ML-r²SCAN predicts that the Al(O) alloy at 700 K has a free energy of grain boundary segregation of -0.31 eV. ML-r²SCAN predicts that the Pd(Au) alloy at 850 K has a free energy of grain boundary segregation of -0.14 eV. ML-r²SCAN gives the Mo(Al) alloy at 900 K a free energy of grain boundary segregation of -0.22 eV. ML-r²SCAN gives Sr in Rh at 600 K a free energy of grain boundary segregation of -1.84 eV. ML-r²SCAN predicts that the Cu(Tc) alloy at 450 K has a free energy of grain boundary segregation of -0.30 eV. ML-r²SCAN gives the Pt(Ti) alloy at 900 K a free energy of grain boundary segregation of 0.04 eV. ML-r²SCAN gives Sn in Cu at 400 K a free energy of grain boundary segregation of -0.63 eV. ML-r²SCAN gives the W(V) alloy at 850 K a free energy of grain boundary segregation of -0.15 eV. ML-r²SCAN predicts that the Cu(As) alloy at 800 K has a free energy of grain boundary segregation of -0.58 eV. ML-r²SCAN predicts that the Pt(Zn) alloy at 450 K has a free energy of grain boundary segregation of 0.00 eV. ML-r²SCAN gives the W(Ta) alloy at 600 K a free energy of grain boundary segregation of -0.22 eV. ML-r²SCAN gives the Ta(Br) alloy at 800 K a free energy of grain boundary segregation of -1.53 eV. ML-r²SCAN gives Br in Mo at 450 K a free energy of grain boundary segregation of -1.80 eV. ML-r²SCAN predicts that Ir in Al at 500 K has a free energy of grain boundary segregation of -0.63 eV. ML-r²SCAN gives the W(K) alloy at 650 K a free energy of grain boundary segregation of -2.71 eV. ML-r²SCAN gives Mg in Ta at 700 K a free energy of grain boundary segregation of -0.64 eV.